Rough figures, taken from calculations and perturbed at random

* beta-Ga2O3 (C2/m), Be on Ga's site next to Fe on Ga's site: approximate HSE06 hybrid DFT E_bind for (Be_Ga-Fe_Ga)× formed from Be_Ga× + Fe_Ga× (positive means attraction) 0.15 eV
* diamond cubic Si (Fd-3m), Se on Si's site next to interstitial O: approximate HSE06 hybrid DFT E_bind for (Se_Si-Oᵢ)× formed from Se_Si× + Oᵢ× (positive means attraction) -0.2 eV
* w-aluminum nitride, defect pair of a hafnium-on-aluminum substitution and an aluminum vacancy: approximate HSE06 hybrid DFT (remark: v_Al can rearrange into a lower defect) E_bind for (Hf_Al-V_Al)× formed from Hf_Al• + V_Al′ (positive means attraction) 1.13 eV
* m-zirconia, defect pair of a niobium-on-zirconium substitution and an oxygen interstitial: approximate HSE06 hybrid DFT E_bind for (Nb_Zr-Oᵢ)′′ formed from Nb_Zr× + Oᵢ′′ (positive means attraction) 0.25 eV
* hafnium oxide (Pca2₁), defect pair of a carbon-on-oxygen substitution and hydrogen in an interstitial position: approximate HSE06 hybrid DFT (remark: C_O–H_i(+5) may not be converged; the host may rearrange around C_O(+4)) E_bind for (C_O-Hᵢ)••••• formed from C_O•••• + Hᵢ• (positive means attraction) -0.17 eV
* wurtzite gallium nitride (P6₃mc), defect pair of a lithium-on-gallium substitution and a scandium-on-gallium substitution: approximate HSE06 hybrid DFT E_bind for Fermi level in the middle of the gap (positive means attraction) 0.14 eV
* 4H-SiC (P63mc), Be on Si's site next to Be on Si's site: approximate HSE06 hybrid DFT (remark: Be_Si–Be_Si(0) may not be converged; Be_Si–Be_Si can rearrange into a lower defect) E_bind for (Be_Si-Be_Si)× formed from Be_Si× + Be_Si× (positive means attraction) 0.33 eV
* α-alumina (R-3c), defect pair of a carbon-on-aluminum substitution and hydrogen in an interstitial position: approximate HSE06 hybrid DFT (remark: C_Al–H_i(-4) can rearrange into a lower defect; some electrons of C_Al–H_i(-4) may be the host's own; C_Al–H_i(-4) may not be converged; the host may rearrange around C_Al(-3)) E_bind for (C_Al-Hᵢ)′′′′ formed from C_Al′′′ + Hᵢ′ (positive means attraction) 2.32 eV
* bixbyite indium oxide, defect pair of a silicon-on-indium substitution and fluorine in an interstitial position: approximate HSE06 hybrid DFT (remark: Si_In–F_i(0) is lower with its parts further apart; Si_In–F_i can rearrange into a lower defect; F_i can rearrange into a lower defect) E_bind for (Si_In-Fᵢ)× formed from Si_In• + Fᵢ′ (positive means attraction) 0.27 eV
* diamond-cubic germanium, defect pair of a bismuth substitutional and a silicon substitutional: approximate HSE06 hybrid DFT E_bind for Fermi level at the conduction band minimum (positive means attraction) 0.09 eV
* cubic yttrium oxide, defect pair of an aluminum-on-yttrium substitution and a fluorine-on-oxygen substitution: approximate HSE06 hybrid DFT E_bind for neutral defects (positive means attraction) 0.45 eV
* HZO (Pc), defect pair of a gallium-on-hafnium substitution and a lanthanum-on-zirconium substitution, chemically ordered alloy: approximate HSE06 hybrid DFT E_bind for (Ga_Hf-La_Zr)′′ formed from Ga_Hf′ + La_Zr′ (positive means attraction) 0.21 eV
* alpha-quartz silica, defect pair of a carbon-on-oxygen substitution and a fluorine-on-oxygen substitution: approximate HSE06 hybrid DFT (remark: C_O–F_O(+1) has rearranged away from the named sites) E_bind for (C_O-F_O)• formed from C_O× + F_O• (positive means attraction) 0.95 eV